Provenance: each value below was estimated by a machine-learned model emulating the named method, and none was calculated or measured. Some random noise has been added.

We consider a layer of Au(111) on a substrate of RuO<sub>2</sub>(110) (rutile structure) with manganese at 9.4 atoms per nm² sandwiched between them (remark: this method has passed no lab check, and failed one on pairs that react), for which the surrogate r2SCAN+rVV10 impurity-modified work of separation is 2.31 J/m².
For substitutional Sn on the Ge site adjacent to substitutional Cu on the Si site in zinc-blende SiGe (F-43m, no. 216, ordered alloy structure), the surrogate HSE06 binding energy of the complex (positive if bound) for neutral defects is about 0.22 eV.
Within the surrogate HSE06 approximation, the interstitial detachment energy (cost of moving the added interstitial far from the cluster, all species neutral) for the complex formed when the lithium interstitial joins a monovacancy with two Bi substituted in its first shell in diamond cubic Si (Fd-3m) takes the value about 1.03 eV.
Next is a film of Ta(110) on TiSi<sub>2</sub>(010) (C54 structure) with 2.5e14 boron atoms per square centimetre at the interface (remark: not checked against measurements), where surrogate r2SCAN puts the relaxed adhesion energy (work per area to split the interface, minimized over which surface keeps the impurity) at 4.07 J/m².
Within the surrogate HSE06 approximation, the binding energy (positive if they attract) (between neutral defects) for Ag on Si's site next to interstitial Ag in HfSiO4 (I41/amd) takes the value 6.11 eV.
The pairing energy for neutral defects (energy cost of separating the pair) for Bi on the Al site neighboring Bi on the Al site in wurtzite AlN, according to surrogate HSE06, is 0.5 eV.
At the surrogate HSE06 level, the complex binding energy (energy released on pairing) for neutral defects for the Mo_Ga–Y_Ga center in zinc-blende gallium phosphide is 0.36 eV.
Our surrogate HSE06 estimate of the pair binding energy (neutral defects, isolated defects minus complex) for a P dopant on an O site next to vanadium at an interstitial site in cubic yttrium oxide (Ia-3) is 4.4 eV.
Method: surrogate r2SCAN; property: separation energy per unit area (after relaxation, impurity kept on the side that minimizes the energy); structure: TaSi<sub>2</sub>(11-21) (C40 structure) covered first with 2.6 sulfur atoms per square nanometre and then with CuZn(110) (remark: not checked against measurements); value: 1.1 J/m².
If surrogate r2SCAN is used for the Rh<sub>2</sub>Si (Co2Si type)/Si(111) heterointerface hosting interstitial silver (remark: an idealized interface), the resulting bulk-to-interface transfer energy (dopant energy at the best interface site minus that in the semiconductor) is -2.4 eV.
Turning to Cu(111) on ZrN(110) (rock salt structure) with 10.1 atoms of nitrogen per square nanometre where the two meet (remark: this method has passed no lab check, and failed one on pairs that react), the surrogate r2SCAN+rVV10 relaxed separation work amounts to 3.09 J/m².
Surrogate r2SCAN puts the work of separation (relaxed separated slabs minus the joined interface, per unit area, with the impurity on its preferred side) for Pt(111) bonded to ZrO<sub>2</sub>(001) (baddeleyite structure) with zirconium at a dose of 6.5e14 cm^-2 in between (remark: not checked against measurements) at 2.1 J/m².
